Al3Ti4Ta2NbO20 in C2/m, no. 12, at 300 K
functional: ML-DFT (r2SCAN)
isotopically pure lattice thermal conductivity: 6.2 W/(m K)

ordered FrRbTe0.5S0.5 in P-1, no. 2, at 300 K
functional: ML-r²SCAN+rVV10
isotopically pure lattice thermal conductivity: 0.39 W/(m K)

AgP2 in P21/c
functional: ML-DFT (r2SCAN)
mean lattice thermal conductivity with one isotope of each element at 300 K by the Boltzmann equation in r2SCAN: 1.20 W/(m K)

YBiSiO5 in Pbca, no. 61, temperature: 300
functional: ML-DFT (r2SCAN)
mean lattice thermal conductivity with one isotope of each element at 300 K by the Boltzmann equation in r2SCAN: 2.66 W/(m K)

silver gallium selenide (AgGaSe2) in I-42d, no. 122
functional: ML-DFT (r2SCAN)
mean lattice thermal conductivity with one isotope of each element at 300 K by the Boltzmann equation in r2SCAN: 0.76 W/(m K)

hafnium molybdate (HfMo2O8) in P1, no. 1, at 300 K
functional: ML-r²SCAN+rVV10
isotopically pure lattice thermal conductivity: 2.11 W/(m K)

wurtzite-stannite Cu2HgSiS4
functional: ML-DFT (r2SCAN)
mean lattice thermal conductivity with one isotope of each element at 300 K by the Boltzmann equation in r2SCAN: 1.53 W/(m K)

ZnTeO4 in Pbcn, no. 60, at 300 K
functional: ML-DFT (r2SCAN)
isotopically pure lattice thermal conductivity: 4.3 W/(m K)